Estimates for ideal, clean interfaces

Task: estimate the ML-predicted r²SCAN+rVV10 result for Fm-3m Ir(111) on I4/m Ta4N5(001).
Answer: interface separation energy 3.42 J/m^2

Q: What does ML-predicted r²SCAN+rVV10 give for Sb(0001) on MgSiN2(100) (β-NaFeO2 structure) (remark: this method failed its lab check)?
A: The work of interfacial separation per unit area is 0.77 J/m^2.

Task: estimate the ML-predicted r²SCAN+rVV10 result for cubic ScN(100) with a tetragonal TaMoN(001) overlayer (remark: this method failed a lab check: work of separation).
Answer: interface separation energy 4.04 J/m^2

Q: What does ML-predicted r²SCAN+rVV10 give for cubic YP(100) with a rhombohedral Ni3Se2(10-11) overlayer?
A: The interface separation energy is 1.37 J/m^2.

Q: What does ML-predicted r²SCAN+rVV10 give for rhombohedral Sb(0001) with an α-Ga(100) overlayer?
A: The interface separation energy is 0.61 J/m^2.

Task: estimate the ML-predicted r²SCAN+rVV10 result for orthorhombic CaZrO3(100) with an orthorhombic Ca2SnO4(101) overlayer.
Answer: interface separation energy 1.38 J/m^2

Q: What does ML-predicted r²SCAN+rVV10 give for tetragonal Bi2O2Te(101) with a hexagonal LaCu2(0001) overlayer (remark: this method failed a lab check: work of separation)?
A: The interface separation energy is 1.92 J/m^2.

Task: estimate the ML-predicted r²SCAN+rVV10 result for β-ThCl4(100) with a δ-Ni2Si(101) overlayer (remark: this method failed a lab check: work of separation).
Answer: interface separation energy 0.4 J/m^2

Q: What does ML-predicted r²SCAN+rVV10 give for cubic V3Sb(110) with an ε-Cu15Si4(110) overlayer?
A: The interface separation energy is 4.62 J/m^2.

Task: estimate the ML-predicted r²SCAN+rVV10 result for orthorhombic CuTe(001) with a TiSi2(001) (Fddd) overlayer.
Answer: interface separation energy 0.88 J/m^2

Task: estimate the ML-predicted r²SCAN+rVV10 result for orthorhombic CaH2(001) with a cubic YPd3(100) overlayer (remark: this method failed a lab check: work of separation).
Answer: interface separation energy 1.84 J/m^2

Q: What does ML-predicted r²SCAN+rVV10 give for tetragonal PdHg(101) with a cubic TmAu(110) overlayer?
A: The interface separation energy is 2.46 J/m^2.